Surrogate-model predictions

{"compound": "Cu3Sn (001) [Pmmn] on BaPdS2 (110) [Cmcm]", "method": "ML-predicted r²SCAN+rVV10", "remark": "this method failed a lab check: work of separation", "work of interfacial separation [J m⁻²]": 0.86}
{"compound": "PaN (111) [Fm-3m] on Cu3Au (111) [Pm-3m]", "method": "ML-predicted r²SCAN+rVV10", "work of interfacial separation [J m⁻²]": 3.36}